Estimates, from a fitted model

For each compound: ML-estimated high-frequency dielectric constant; ML-estimated Debye temperature θ_D [K]; ML-estimated dielectric constant; ML-estimated atomic volume [Å³]
trifluorophosphine 1.89 160 5.1 17.5
Lu₀.₇Dy₀.₃F₃ 2.34 340 9.1 12.7
DyMoO₄ 4.70 450 16.4 12.7
Ba2CdSb2 10.7 180 18.0 37